{"formula": "CdxMg1−xSe (x = 0.8125)/Ge1−xSnx (x = 0.03125) heterojunction (substrate: InP(001))", "xc": "ML-HSE06 + spin-orbit coupling", "remark": "this method failed a lab check", "conduction band discontinuity ΔE_c (positive if higher in Ge0.96875Sn0.03125) [eV]": -0.04}
{"formula": "a-P0.13Te0.44Se0.23S0.2", "xc": "ML-r2SCAN with HSE06's shift", "remark": "a learned potential made the glass; this method failed a lab check", "predicted Tauc band gap [eV]": 0.80}
{"formula": "Al3GaSb4", "sg": "P-43m, No. 215", "case": "point defect Si_Ga, at the chemical potential limit most favorable to the defect", "xc": "ML-r2SCAN+rVV10 with HSE06 band edges", "remark": "further charges may be stable", "defect formation energy E^f for a mid-gap Fermi level [eV]": 0.65}
{"formula": "Ir3SrKSi3", "sg": "P4/nmm, No. 129", "xc": "ML-r2SCAN+rVV10", "formation energy [eV atom⁻¹]": -0.75}
{"formula": "CrSi2", "sg": "P6222", "case": "interstitial H", "xc": "ML-r2SCAN with HSE06 band edges", "remark": "further charges may be stable", "E(+1/0) - E_VBM [eV]": 0.96}
{"formula": "AlCdAsSe", "sg": "R3m, No. 160", "case": "point defect Co_Cd", "xc": "an ML model of the study of a defect (r2SCAN+rVV10, against HSE06's band edges, with one trapped carrier's self-interaction removed)", "remark": "further charges may be stable", "ΔE_f of the defect at midgap under optimal growth conditions for its formation [eV]": 0.89}
{"formula": "HfPb2O4", "sg": "Aea2, No. 41", "xc": "ML-HSE06", "electronic contribution to the dielectric constant": 5.11}
{"formula": "Zn0.4375Mg0.5625Se/In0.875Al0.125P on InP(001)", "xc": "ML-HSE06 + spin-orbit coupling", "remark": "this method failed a lab check", "conduction band discontinuity ΔE_c (positive if higher in In0.875Al0.125P) [eV]": -0.38}
{"formula": "PdCu", "sg": "P4/mmm, No. 123", "case": "Pd–Cu exchange defect, charge: 0", "xc": "ML-r2SCAN", "close anti-site pair energy [eV]": 0.65}
{"formula": "SiGeVO6", "sg": "P42nm, No. 102", "xc": "ML-r2SCAN+U", "effective mass of holes [m0]": 6.8}
{"formula": "WLuO4Br", "sg": "P4/nmm, No. 129", "case": "migration of the lutetium vacancy, ion charge: 2, path: the easiest", "xc": "ML-HSE06 on a learned potential's paths", "activation barrier for hopping [eV]": 2.27}
{"formula": "In0.3125Ga0.6875As/Hg0.4375Zn0.5625S0.4375Se0.5625 on GaAs(001)", "xc": "ML-HSE06 + spin-orbit coupling", "remark": "this method failed a lab check", "valence band discontinuity ΔE_v (positive if higher in In0.3125Ga0.6875As) [eV]": 0.75}